TiIn3 (Pm-3m, No. 221) by ML-r²SCAN → vibrational free energy at 1000 K -480 meV per atom
BaZn4TiO(PO4)4 (P42_12, No. 90) by ML-r²SCAN → vibrational free energy at 1000 K -187 meV per atom